These calculated values have been blurred a little, so none is exact.

Modelling Si<sub>1−x</sub>Ge<sub>x</sub> (x = 0.75)/Si<sub>1−x</sub>Sn<sub>x</sub> (x = 0.125) grown on Si<sub>0.25</sub>Ge<sub>0.75</sub>(001) with approximate HSE06 + spin-orbit coupling, one finds that the CBO (Si<sub>0.875</sub>Sn<sub>0.125</sub> − Si<sub>0.25</sub>Ge<sub>0.75</sub>) is -0.18 eV.
The entry for In0.125Al0.8125Ga0.0625As0.1875P0.8125/In0.3125Al0.6875As0.5P0.5 on GaAs(110) records the approximate HSE06 + spin-orbit coupling CBO (In<sub>0.3125</sub>Al<sub>0.6875</sub>As<sub>0.5</sub>P<sub>0.5</sub> − In<sub>0.125</sub>Al<sub>0.8125</sub>Ga<sub>0.0625</sub>As<sub>0.1875</sub>P<sub>0.8125</sub>) as about 0.10 eV.
With approximate dielectric-dependent hybrid + spin-orbit coupling, the CBO (β-Al<sub>0.25</sub>Ga<sub>1.75</sub>O<sub>3</sub> − β-Ga<sub>2</sub>O<sub>3</sub>) for β-Ga<sub>2</sub>O<sub>3</sub>/β-(Al<sub>x</sub>Ga<sub>1−x</sub>)<sub>2</sub>O<sub>3</sub> (x = 0.125) grown on β-Al<sub>0.25</sub>Ga<sub>1.75</sub>O<sub>3</sub>(001) is about -0.03 eV.
The approximate dielectric-dependent hybrid + spin-orbit coupling prediction for the CBO (β-Al<sub>1.5</sub>Ga<sub>0.5</sub>O<sub>3</sub> − β-Al<sub>0.75</sub>Ga<sub>1.25</sub>O<sub>3</sub>) of β-(Al<sub>x</sub>Ga<sub>1−x</sub>)<sub>2</sub>O<sub>3</sub> (x = 0.375)/β-(Al<sub>x</sub>Ga<sub>1−x</sub>)<sub>2</sub>O<sub>3</sub> (x = 0.75) grown on β-Al<sub>1.5</sub>Ga<sub>0.5</sub>O<sub>3</sub>(−201) is 0.54 eV.
The short answer is that the approximate HSE06 + spin-orbit coupling CBO (In<sub>0.125</sub>Ga<sub>0.875</sub>Sb − In<sub>0.9375</sub>Ga<sub>0.0625</sub>As) for In0.9375Ga0.0625As/In0.125Ga0.875Sb on Al0.9375Ga0.0625Sb(110) is about 0.9 eV.
The CBO (BaZr<sub>0.25</sub>Sn<sub>0.75</sub>O<sub>3</sub> − Sr<sub>0.5</sub>Ca<sub>0.5</sub>ZrO<sub>3</sub>) obtained with approximate dielectric-dependent hybrid + spin-orbit coupling for Sr<sub>x</sub>Ca<sub>1−x</sub>ZrO<sub>3</sub> (x = 0.5)/BaZr<sub>x</sub>Sn<sub>1−x</sub>O<sub>3</sub> (x = 0.25) grown on BaZr<sub>0.25</sub>Sn<sub>0.75</sub>O<sub>3</sub>(001) (remark: this method failed a lab check: barrier for electrons) is -1.2 eV.
